A fitted model's guesses for real and hypothetical materials

[ML-r²SCAN+rVV10 with HSE06 band edges] Pt (111) deposited on SnSe (010) (Cmcm) (remark: this method failed a lab check): Schottky barrier height for electrons = 0.13 eV
[ML-r²SCAN+rVV10 with HSE06 band edges] Co2FeSi (100) deposited on Cu3TaSe4 (100) (remark: this method failed a lab check): Schottky barrier height for electrons = 0.99 eV